Estimates, from a fitted model

# ML-estimated band gap [eV]; ML-estimated characteristic Debye temperature [kelvin]
KDyMgS$_{3}$ (Cmcm): 3.66 281
Ag2MgSiS4: 3.27 257
YbSmS3: 1.77 272
CaAu(IO$_{3}$)$_{5}$: 2.62 224
DyFeSi2O7: 2.74 554
CsLaS$_{3}$: 2.72 204
Cu$_{4}$Mg(GeSe$_{3}$)$_{2}$: 1.18 250
Li$_{6}$NiSn$_{3}$Te$_{5}$O$_{23}$: 3.49 465